Wherever a method is named below, the value is a machine-learned estimate of what it would give, not a calculation or measurement. Some random noise has been added.

If you need the segregation energy per atom (most stable interface position minus a position inside the semiconductor) for the vanadium interstitial at the interface of Si(111) with an overlayer of Ni₃Sn₄ (remark: an idealized interface), surrogate r2SCAN gives -1.7 eV.
For Pd on C's site next to interstitial Co in C (Fd-3m), the surrogate HSE06 binding energy (positive if they attract) (between neutral defects) is about 5.5 eV.
Surrogate r2SCAN predicts the segregation energy (best interface site versus semiconductor bulk, negative values favour pile-up) for Cr at an interstitial site placed at the Al₀.₆Si₀.₄O₁.₇-on-Si(001) interface (remark: an idealized interface; a learned potential made the glass) to be -0.2 eV.
Result for the (Co_Si–Zn_Si) defect complex in diamond cubic silicon (Fd-3m), surrogate HSE06 level, association energy for neutral defects (> 0 is attractive): about 0.39 eV.
This section concerns one Mn atom adsorbed on the sheet paired with Zr occupying one Mo site at nearest-neighbour distance in monolayer MoS₂, whose binding energy (neutral pair relative to its separate neutral parts, positive if bound) in surrogate HSE06 is 2.2 eV.
With the surrogate HSE06 functional, the pairing energy for neutral pair from neutral constituents (> 0 is attractive) for the chlorine-carbon pair (Cl_Si–Cᵢ) in Si-I works out to 2.1 eV.
Surrogate HSE06 predicts the binding energy (positive if they attract) (between neutral defects) for Y on B's site next to interstitial Ru in h-BN (P63/mmc) to be 2.1 eV.
Checked the surrogate HSE06 E_bind for neutral defects (isolated defects minus complex) for the Sc-O pair (Sc_Si–O_Si) in zincblende Si₀.₅Ge₀.₅ (atomically ordered alloy) and got about 1.9 eV.
Turning to substitutional Ge on the Si site at the V₃B₂/Si(001) interface (remark: an idealized interface), the surrogate r2SCAN interfacial segregation energy (energy at the preferred interface site, taking the semiconductor interior as zero) amounts to -0.1 eV.
Q: What is the surrogate HSE06 E_bind (positive means attraction) for neutral pair from neutral constituents for interstitial Cl next to interstitial Cl in HfSiO4 (I41/amd)? A: about 2.57 eV.
